Estimates, from a fitted model

Columns: ML-estimated refractive index n; ML-estimated volume per atom [Å³/atom]; ML-estimated enthalpy of formation [eV atom⁻¹]; ML-estimated melting temperature T_m [K]; ML-estimated bulk modulus [GPa]
Na2Ca2S3O12 | 1.5 12.84 -2.29 1100 47.1
Y3In5S12 | 2.6 22.4 -1.34 1400 70
CdAs2Cl12 | 1.8 27.9 -0.76 360 10.9
AlNa₃C₃F₉ | 1.3 12.77 -2.46 640 30.9
Cu₂Cs₂Te₃O₁₂ | 1.9 15.43 -1.31 1200 66
Sm₂Te₅O₁₃ | 2.1 15.14 -1.89 1200 60
Fd-3 Li6Mg2C4SO16 | 1.5 10.20 -2.16 1000 64
Ir₃Ba₂O₈ | 2.0 14.32 -1.66 1600 134
IrV₆Sc₅O₂₄ | 2.2 12.96 -2.82 1800 125
I-42d CdSi0.8Ge0.2P2 | 3.1 21.2 -0.26 1300 85
Ga₅In₃O₁₂ | 2.0 11.25 -2.13 2000 189
P1̄ Sr₂MgP₂H₄O₁₀ | 1.6 10.39 -2.50 1100 71
Ba₃Al₂O₁₂H₁₂ | 1.6 10.42 -1.97 880 42.8
CaMgGe₂O₆ | 1.8 11.73 -2.60 1700 107
Na₂BaBr₂O₇ | 1.6 15.89 -1.14 830 33.5
Ba3N2 | 3.0 27.6 -0.67 1200 36.7
SrMnB₂O₆ | 1.9 10.86 -2.62 1500 106
Na2TeSe6H4 | 2.4 21.5 -0.35 500 15.5
Pr₂Si₁.₁₁Al₀.₅O₄.₈₉N₃.₅ | 2.0 13.35 -2.36 1600 108
Mo₃Mg₂Rb₂O₁₂ | 1.7 16.97 -2.34 1200 32.2
Y2NF3 | 1.8 13.67 -3.62 1800 117
ErPS₃.₈₈Se₀.₁₂ | 2.4 22.8 -1.18 1200 42.5
Sr₀.₀₁Ba₀.₉₉Tm₂O₄ | 2.0 15.22 -3.70 2400 125
CaSr₀.₉₄Eu₀.₀₆BaF₆ | 1.4 16.34 -4.22 1500 64
NaY(SiO3)2 | 1.6 12.61 -3.29 1700 89
BaIn2(SiO4)2 | 1.8 13.73 -2.74 1900 90
Nd4CoSe6O | 2.9 22.8 -2.06 1600 73
Al₀.₀₉₇In₀.₉₀₃As | 3.5 27.3 -0.32 1200 61
SrH₂Br₂O₇ | 1.7 13.74 -0.84 660 32.4
Mn₀.₉₂₁₂Co₀.₀₅₈₈Fe₀.₀₁Sn₀.₉₇Sc₀.₀₄B₂O₆ | 1.8 10.06 -2.36 1500 154
TaHoSr₂O₆ | 2.0 14.06 -3.50 2900 147
Sn₂SeI₂ | 3.4 33.9 -0.43 750 24.8